Estimates from a network trained on simulations for known or invented materials (not calculations).

Formula & Space group & Theory & Mean electron effective mass [electron masses] \\
\hline
RbCuH2F8 & C2/m & ML-DFT-r2SCAN & 7.5 \\